Estimated by a model fitted to DFT

Al3Sc (111) coating on lithium chloride (110) / ML-predicted r²SCAN+rVV10 (remark: this method failed a lab check: a work of adhesion's change between two substrates) / W_sep 0.53 J m⁻²
I41/a zirconium germanate (001) on top of P42/nmc hafnium oxide (001) / ML-predicted r²SCAN+rVV10 / W_sep 3.48 J m⁻²
F-43m cadmium telluride (111)B on top of Imm2 SrSi6N8 (010) / ML-predicted r²SCAN+rVV10 / W_sep 0.7 J m⁻²
Fm-3m LaMg3(110) on Pnnm CaCl2(010) / ML-predicted r²SCAN+rVV10 (remark: this method failed a lab check: work of separation) / W_sep 0.42 J m⁻²
P6/mmm YB2(11-20) on Fm-3m KBr(110) / ML-predicted r²SCAN+rVV10 (remark: this method failed a lab check: work of separation) / W_sep 0.58 J m⁻²
Pm-3m SrTl (110) on top of R-3m calcium cyanamide (11-20) / ML-predicted r²SCAN+rVV10 (remark: this method failed a lab check: work of separation) / W_sep 1.1 J m⁻²
Pnma hafnium monosilicide (210) on top of Pnma dicobalt silicide (100) / ML-predicted r²SCAN+rVV10 / W_sep 4.12 J m⁻²
R-3c TeO3(01-12) on P-1 HfZrO4(001) [baddeleyite (001)] / ML-predicted r²SCAN+rVV10 / W_sep 3.16 J m⁻²
Pnma Ru2Si(001) on Pm-3m YMg(100) / ML-predicted r²SCAN+rVV10 / W_sep 3.46 J m⁻²
C2/c lutetium niobate (010) on top of R3m Sb2TeSe2 (0001) / ML-predicted r²SCAN+rVV10 / W_sep 0.28 J m⁻²
lanthanum (111) coating on tetragonal zirconia-type zirconia (101) / ML-predicted r²SCAN+rVV10 (remark: this method failed a lab check: a work of adhesion's change between two substrates) / W_sep 1.47 J m⁻²
Cmcm vanadium monoboride (010) on top of Fm-3m rubidium telluride (110) / ML-predicted r²SCAN+rVV10 (remark: this method failed a lab check: work of separation) / W_sep 0.94 J m⁻²
Pm-3m CuAu3 (100) on top of Fm-3m PtSn2 (111) / ML-predicted r²SCAN+rVV10 / W_sep 1.99 J m⁻²
P4/mmm MnIr (112) on top of Pnnm ruthenium diphosphide (010) / ML-predicted r²SCAN+rVV10 (remark: this method failed a lab check: work of separation) / W_sep 3.22 J m⁻²
tin (100) coating on lanthanum gallate (010) / ML-predicted r²SCAN+rVV10 (remark: this method failed a lab check: a work of adhesion's change between two substrates) / W_sep 1.37 J m⁻²
Pnma chrome carbide (001) on top of Fm-3m triiron silicide (110) / ML-predicted r²SCAN+rVV10 / W_sep 4.9 J m⁻²
Pnma titanium monoboride (101) on top of Cmce phosphorus (010) / ML-predicted r²SCAN+rVV10 (remark: this method failed a lab check: work of separation) / W_sep 3.28 J m⁻²
Fd-3m LaPt2 (110) on top of Fd-3m YRh2 (110) / ML-predicted r²SCAN+rVV10 / W_sep 4.08 J m⁻²
Pmna PdP2O6(010) on Fm-3m PbSe(100) / ML-predicted r²SCAN+rVV10 / W_sep 0.52 J m⁻²
Pnma barium carbonate (001) on top of I-42d copper gallium sulfide (103) / ML-predicted r²SCAN+rVV10 / W_sep 0.36 J m⁻²
Ccce AuSn4 (010) on top of P-6m2 niobium nitride (10-10) / ML-predicted r²SCAN+rVV10 / W_sep 1.18 J m⁻²
Fd-3m Pd13Te3(100) on R-3m AgInO2(01-12) / ML-predicted r²SCAN+rVV10 (remark: this method failed a lab check: work of separation) / W_sep 1.48 J m⁻²
Cmc21 disilicon dinitride oxide (100) on top of Pmc21 InGaN2 (010) [wurtzite (10-10)] / ML-predicted r²SCAN+rVV10 / W_sep 2.61 J m⁻²
I4/mmm indium (101) on top of R-3c aluminum fluoride (0001) / ML-predicted r²SCAN+rVV10 (remark: this method failed a lab check: work of separation) / W_sep 0.19 J m⁻²